Machine-learning estimates, not calculations

When fcc Pb(100) on orthorhombic CoAsS(010) is calculated with surrogate r²SCAN+rVV10 (remark: this method failed a lab check: work of separation), the W_sep is 0.77 J m-2.

We ran surrogate r²SCAN+rVV10 on cubic LaZn(110) on D022 NbGa3(001) and found that its W_sep is 2.44 J m-2.

When antifluorite Na2O(111) on monoclinic BiVO4(110) is calculated with surrogate r²SCAN+rVV10, the W_sep is 1.03 J m-2.

We ran surrogate r²SCAN+rVV10 on orthorhombic NiGe(101) on rhombohedral RbSmSe2(10-14) (remark: this method failed a lab check: work of separation) and found that its W_sep is 0.96 J m-2.

When hexagonal Re(10-11) on hexagonal MoC(11-20) is calculated with surrogate r²SCAN+rVV10, the W_sep is 6.08 J m-2.

We ran surrogate r²SCAN+rVV10 on P63/mmc Lu(10-11) on P21/c LaVO4(010) (remark: this method failed a lab check: work of separation) and found that its W_sep is 2.56 J m-2.

We ran surrogate r²SCAN+rVV10 on RuAl(110) on top of Ca-terminated CaSnO3(010) (remark: this method failed a lab check: a work of adhesion's change between two substrates) and found that its W_sep is 1.15 J m-2.

We ran surrogate r²SCAN+rVV10 on Cmcm YSi(010) on I-4 Ni3P(110) and found that its W_sep is 2.8 J m-2.

When loellingite FeAs2(010) on rhombohedral Al4C3(0001) is calculated with surrogate r²SCAN+rVV10, the W_sep is 0.58 J m-2.

We ran surrogate r²SCAN+rVV10 on I4/mcm Ta2Ni(101) on P63/mmc Sr(10-11) and found that its W_sep is 2.06 J m-2.

We ran surrogate r²SCAN+rVV10 on fcc Au(100) on half-Heusler YNiSb(100) (remark: this method failed a lab check: work of separation) and found that its W_sep is 2.39 J m-2.

We ran surrogate r²SCAN+rVV10 on tetragonal ThOTe(001) on monoclinic Pb2O3(10-1) and found that its W_sep is 0.33 J m-2.

We ran surrogate r²SCAN+rVV10 on Os(0001) on top of Sr2TiO4(001) (remark: this method failed a lab check: a work of adhesion's change between two substrates) and found that its W_sep is 0.84 J m-2.

When Fd-3m LaNi2(111) on Im-3m Ra(110) is calculated with surrogate r²SCAN+rVV10, the W_sep is 1.02 J m-2.

When monoclinic Ta6S(001) on tetragonal NiSi3P4(102) is calculated with surrogate r²SCAN+rVV10 (remark: this method failed a lab check: work of separation), the W_sep is 4.39 J m-2.

When Li(110) on top of WO3(001) is calculated with surrogate r²SCAN+rVV10 (remark: this method failed a lab check: a work of adhesion's change between two substrates), the W_sep is 2.7 J m-2.